ML estimates for real and hypothetical materials.

ML-r2SCAN+rVV10 run on double-layer Cr2Se (remark: this method failed a lab check) finished: work of separation = 0.41 J/m²
ML-r2SCAN+rVV10 run on double-layer HgAl2S4 (remark: this method failed a lab check) finished: work of separation = 0.36 J/m²
ML-r2SCAN+rVV10 run on double-layer IrVS4 (remark: this method failed a lab check) finished: work of separation = 0.37 J/m²
ML-r2SCAN+rVV10 run on double-layer HfCl4O12 (remark: this method failed a lab check) finished: work of separation = 0.28 J/m²
ML-r2SCAN+rVV10 run on double-layer ZrFe2Te2 (remark: this method failed a lab check) finished: work of separation = 0.37 J/m²
ML-r2SCAN+rVV10 run on double-layer La2SBr2 (remark: this method failed a lab check) finished: work of separation = 0.20 J/m²
ML-r2SCAN+rVV10 run on double-layer RhS (remark: this method failed a lab check) finished: work of separation = 0.52 J/m²
ML-r2SCAN+rVV10 run on double-layer SnCl2 (remark: this method failed a lab check) finished: work of separation = 0.25 J/m²
ML-r2SCAN+rVV10 run on double-layer Cu2TlSe3 (remark: this method failed a lab check) finished: work of separation = 0.40 J/m²
ML-r2SCAN+rVV10 run on double-layer Nb2Te3 (remark: this method failed a lab check) finished: work of separation = 0.37 J/m²
ML-r2SCAN+rVV10 run on double-layer Nb2NiSe6 (remark: this method failed a lab check) finished: work of separation = 0.35 J/m²
ML-r2SCAN+rVV10 run on bilayer OsF4 (remark: this method failed a lab check) finished: work of separation = 0.33 J/m²